CuZn(110) in contact with Li-ended LiAlO2(101) / ML-r2SCAN+rVV10 (remark: this method failed a lab check) / ideal work of separation: 0.6 J/m2
ML PbI2 on an Ir(111) electrode / ML-r2SCAN+rVV10 with HSE06 band edges (remark: this method failed a lab check) / φ_Bn: 0.4 eV
Zn2B6In (P4/mmm) / ML-r²SCAN / plasma frequency ω_p: 6.5 eV
TbLuGe2 (Immm) / ML-r²SCAN / formation energy per atom: -0.9 eV per atom